ML-DFT-r2SCAN predicts that ZnS (110) with a TiC overlayer has an interfacial energy γ of 0.14 J/m².
ML-DFT-r2SCAN predicts that PdSn on GaSb(110) has an interfacial energy γ of 0.57 J/m².
ML-DFT-r2SCAN gives TaC on InAlAs2(001) an interfacial energy γ of 1.34 J/m².
ML-DFT-r2SCAN gives Cd₂SeTe (110) with a ZrRh₃ overlayer an interfacial energy γ of 0.66 J/m².
ML-DFT-r2SCAN gives NbSi2 on InAs(110) an interfacial energy γ of 1.50 J/m².
ML-DFT-r2SCAN gives BeTe (001) with an Ir₂Si overlayer an interfacial energy γ of 1.19 J/m².
ML-DFT-r2SCAN predicts that InAlP₂ (001) with an ErH₂ overlayer has an interfacial energy γ of -0.38 J/m².
ML-DFT-r2SCAN gives TaGe2 on AlN(10-10) an interfacial energy γ of 2.40 J/m².
ML-DFT-r2SCAN gives InAlAs₂ (001) with a TiSb overlayer an interfacial energy γ of 0.50 J/m².
ML-DFT-r2SCAN gives Ni5Ga3 on Ge(110) an interfacial energy γ of 0.79 J/m².
ML-DFT-r2SCAN predicts that TaNi2 on InAs(110) has an interfacial energy γ of 1.00 J/m².
ML-DFT-r2SCAN predicts that Si (111) with a LuB₂ overlayer, with segregated O has an interfacial energy γ of -0.45 J/m².
ML-DFT-r2SCAN predicts that InAlAs₂ (001) with a CuS₂ overlayer has an interfacial energy γ of -0.20 J/m².
ML-DFT-r2SCAN predicts that 6H-SiC (0001) with a ScNi₂Ga overlayer has an interfacial energy γ of 1.16 J/m².
ML-DFT-r2SCAN gives AlP (001) with a NiZn overlayer an interfacial energy γ of 0.88 J/m².
ML-DFT-r2SCAN predicts that Si (001) with a Nb₂Se₃ overlayer has an interfacial energy γ of 1.08 J/m².
ML-DFT-r2SCAN gives GaAs (001) with a ZrMo₂ overlayer an interfacial energy γ of 0.08 J/m².
ML-DFT-r2SCAN gives GaP (001) with a VIr₃ overlayer an interfacial energy γ of 0.98 J/m².
ML-DFT-r2SCAN predicts that AlP (110) with a Ti₅Si₃ overlayer has an interfacial energy γ of 0.81 J/m².
ML-DFT-r2SCAN gives Si (111) with a TaB₂ overlayer, with segregated Ti an interfacial energy γ of 0.69 J/m².
ML-DFT-r2SCAN predicts that La2Sn5 on AlGaSb2(001) has an interfacial energy γ of 0.00 J/m².
ML-DFT-r2SCAN gives BAs (001) with a HfRh overlayer an interfacial energy γ of 0.48 J/m².
ML-DFT-r2SCAN predicts that RhGa on β-Ga2O3(100) has an interfacial energy γ of 1.49 J/m².
ML-DFT-r2SCAN gives VPd3 on Si(110) an interfacial energy γ of -0.86 J/m².
ML-DFT-r2SCAN gives BP (001) with an Yb₃Si₅ overlayer an interfacial energy γ of 0.78 J/m².
ML-DFT-r2SCAN predicts that H-terminated diamond (001) with an IrO₂ overlayer has an interfacial energy γ of 1.32 J/m².
ML-DFT-r2SCAN predicts that InAlAs₂ (001) with a WGe₂ overlayer has an interfacial energy γ of 1.34 J/m².
ML-DFT-r2SCAN gives diamond (111) with a VSi₂ overlayer an interfacial energy γ of 3.56 J/m².
ML-DFT-r2SCAN gives 3C-SiC (110) with a Gd overlayer an interfacial energy γ of 0.70 J/m².
ML-DFT-r2SCAN predicts that NbPtSi on GaP(001) has an interfacial energy γ of 1.23 J/m².
ML-DFT-r2SCAN predicts that H-terminated diamond (110) with an AuPb₂ overlayer has an interfacial energy γ of -0.49 J/m².
ML-DFT-r2SCAN gives InP (110) with a GdB₂ overlayer an interfacial energy γ of -0.08 J/m².